Estimated by a model fitted to DFT

| formula | functional | remark | work of separation [J/m²] |
|---|---|---|---|
| cubic CoSi2(111) deposited on cubic PbSe(111) | ML-estimated r2SCAN+rVV10 | this method failed a lab check: work of separation | 0.79 |
| Pm-3m NbIr3(111) on Fm-3m Co2MnGa(111) | ML-estimated r2SCAN+rVV10 | - | 5.03 |